Values estimated by a neural network for known or invented materials (not first-principles results):

We ran ML-DFT-r2SCAN on BaCuZr4O10 in P4/ncc and found that its highest lattice vibrational frequency is 774 cm⁻¹.
We ran ML-r2SCAN+U on Cr(TeO4)F in C2/c and found that its highest lattice vibrational frequency is 873 cm⁻¹.
When YScTeS2 in Pbcm is calculated with ML-DFT-r2SCAN, the highest lattice vibrational frequency is 371 cm⁻¹.
When Pt3Ga7 in Im-3m is calculated with ML-DFT-r2SCAN, the highest lattice vibrational frequency is 241 cm⁻¹.